Machine-learning estimates, not calculations

Within surrogate DFT-HSE06, the Cl-Pd pair (Cl$_{i}$–Pd$_{Si}$) in diamond cubic Si is found to have a binding energy (positive if they attract) (Pd_Si(0) + Cl_i(+1) → Pd_Si–Cl_i(+1)) of 0.98 eV.
Within ML-estimated DFT-HSE06, the Te-O pair (Te$_{Si}$–O$_{Si}$) in 4H-SiC [P6$_{3}$mc, hexagonal] (remark: shallow levels aren't counted) is found to have a transition level above valence band (-1/-2) of 3.06 eV.
The H-W pair (H$_{i}$–W$_{Zn}$) in Te1 Zn1 [F-43m, cubic] was studied in ML-estimated DFT-HSE06, where its binding energy (positive if they attract) (W_Zn(0) + H_i(-1) → W_Zn–H_i(-1)) equals 0.46 eV.
The N-Zn pair (N$_{i}$–Zn$_{Ga}$) in beta-Ga$_{2}$O$_{3}$ was studied in ML-estimated DFT-HSE06 (remark: shallow levels aren't counted), where its transition level above valence band (-1/-2) equals 3.38 eV.
Zr on B's site next to Zr on B's site in cubic BAs [F-43m] was studied in estimated DFT-HSE06, where its binding energy (positive if they attract) (Zr_B(+1) + Zr_B(+1) → Zr_B–Zr_B(+2)) equals -0.33 eV.
The P-Ge pair (P$_{Si}$–Ge$_{Si}$) in α-quartz SiO$_{2}$ [P3$_{2}$21, trigonal] was studied in ML-predicted DFT-HSE06, where its binding energy (positive if they attract) (Ge_Si(0) + P_Si(+1) → Ge_Si–P_Si(+1)) equals 0.09 eV.
The Cl-Sr pair (Cl$_{i}$–Sr$_{Al}$) in zincblende AlAs [F-43m, cubic] was studied in ML-DFT-HSE06 (remark: shallow levels aren't counted), where its transition level above valence band (+2/+1) equals 0.04 eV.
Within estimated DFT-HSE06, the N-Mn pair (N$_{i}$–Mn$_{Ge}$) in zincblende Si$_{0.5}$Ge$_{0.5}$ [F-43m, cubic] (alloy in an ordered configuration) is found to have a binding energy (positive if they attract) (Fermi level at the valence band's top) of 0.78 eV.
In on Al's site next to a vacancy of N in wurtzite AlN [P63mc] was studied in ML-DFT-HSE06 (remark: shallow levels aren't counted), where its transition level above valence band (-1/-2) equals 5.22 eV.
Within estimated DFT-r2SCAN, V$_{In}$-mediated C$_{In}$ diffusion in In1 P1 [F-43m, cubic] (zinc-blende, q = -2) is found to have a migration barrier of 3.07 eV.
Within estimated DFT-HSE06, As on O's site next to Mg on Sn's site in rutile SnO2 [P42/mnm] is found to have a binding energy (positive if they attract) (between neutral defects) of 3.53 eV.
Lu diffusing interstitially in Li1 O3 Ta1 [R3c, rhombohedral] (rhombohedral, q = +3) was studied in ML-estimated DFT-HSE06, where its migration barrier equals 2.74 eV.
The Zn-Hf pair (Zn$_{Y}$–Hf$_{Y}$) in cubic Y$_{2}$O$_{3}$ was studied in ML-estimated DFT-HSE06, where its binding energy (positive if they attract) (Hf_Y(+1) + Zn_Y(-1) → Hf_Y–Zn_Y(0)) equals 0.5 eV.
Within ML-predicted DFT-r2SCAN, Mo diffusing interstitially in O2 Ti1 [I4$_{1}$/amd, tetragonal] (anatase, q = +3) is found to have a migration barrier of 1.48 eV.
In on Hf's site next to Nb on Hf's site in monoclinic HfO2 [P21/c] was studied in ML-estimated DFT-HSE06, where its binding energy (positive if they attract) (between neutral defects) equals 3.52 eV.
Within ML-DFT-HSE06, the Mn-P pair (Mn$_{i}$–P$_{C}$) in diamond (C) (remark: shallow levels aren't counted) is found to have a transition level above valence band (0/-1) of 5.23 eV.
The vacancy-Sb pair (V$_{Zr}$–Sb$_{Zr}$) in ordered Hf$_{0.5}$Zr$_{0.5}$O$_{2}$ [Pc, monoclinic] (alloy in an ordered configuration) was studied in ML-predicted DFT-HSE06, where its binding energy (positive if they attract) (Sb_Zr(-1) + v_Zr(-4) → Sb_Zr–v_Zr(-5)) equals -0.15 eV.
The P-Lu pair (P$_{Si}$–Lu$_{Zr}$) in zircon (ZrSiO$_{4}$) was studied in estimated DFT-HSE06 (remark: shallow levels aren't counted), where its transition level above valence band (+1/0) equals 0.04 eV.
Within ML-DFT-HSE06, the H-Sc pair (H$_{i}$–Sc$_{Al}$) in rhombohedral perovskite LaAlO$_{3}$ (remark: shallow levels aren't counted) is found to have a transition level above valence band (+1/-1) of 4.16 eV.
The Li-vacancy pair (Li$_{i}$–V$_{S}$) in zincblende ZnS was studied in ML-estimated DFT-HSE06 (remark: shallow levels aren't counted), where its transition level above valence band (+3/+1) equals 0.92 eV.
The K-Cl pair (K$_{i}$–Cl$_{i}$) in diamond-cubic Ge [Fd-3m, cubic] was studied in ML-predicted DFT-HSE06, where its binding energy (positive if they attract) (Cl_i(0) + K_i(+1) + e⁻ → Cl_i–K_i(0)) equals 0.41 eV.
Sn diffusing interstitially in Ca1 F2 [Fm-3m, cubic] (fluorite-type, q = 0) was studied in ML-predicted DFT-HSE06, where its migration barrier equals 0.77 eV.
The F-Y pair (F$_{i}$–Y$_{Ga}$) in wurtzite GaN was studied in ML-predicted DFT-HSE06, where its binding energy (positive if they attract) (Y_Ga(0) + F_i(+1) → Y_Ga–F_i(+1)) equals 0.55 eV.
Within surrogate DFT-HSE06, V$_{Zn}$-mediated Sn$_{Zn}$ diffusion in Se1 Zn1 [F-43m, cubic] (zinc-blende, q = -2) is found to have a migration barrier of 1.61 eV.